Machine-learning estimates, not calculations

F-43m ZnSe(111)A on Fd-3m Ge(111) was studied in estimated r²SCAN+rVV10, where its work of separation W<sub>sep</sub> equals 1 J/m². cubic NbRh<sub>3</sub>(100) on top of cubic Pt(111) was studied in estimated r²SCAN+rVV10, where its work of separation W<sub>sep</sub> equals 5.4 J/m². Within estimated r²SCAN+rVV10, Pnma CoB(001) on Pm-3m MgAu(110) is found to have a work of separation W<sub>sep</sub> of 2.7 J/m². Cmcm FeAl6(100) on F-43m ScNiBi(110) was studied in estimated r²SCAN+rVV10 (remark: this method failed a lab check: work of separation), where its work of separation W<sub>sep</sub> equals 2.2 J/m². Within estimated r²SCAN+rVV10, cubic TiIr<sub>3</sub>(111) on top of cubic HfW<sub>2</sub>(111) is found to have a work of separation W<sub>sep</sub> of 6 J/m². Within estimated r²SCAN+rVV10, hexagonal AlTi<sub>4</sub>N<sub>3</sub>(0001) on top of tetragonal Hf<sub>2</sub>Si(211) is found to have a work of separation W<sub>sep</sub> of 4.3 J/m². Within estimated r²SCAN+rVV10, hexagonal WN(10-10) on top of cubic ZnSe(110) (remark: this method failed a lab check: work of separation) is found to have a work of separation W<sub>sep</sub> of 0.4 J/m². Within estimated r²SCAN+rVV10, Pnma NiGe(001) on Fm-3m Rb2TeCl6(100) (remark: this method failed a lab check: work of separation) is found to have a work of separation W<sub>sep</sub> of 0.3 J/m².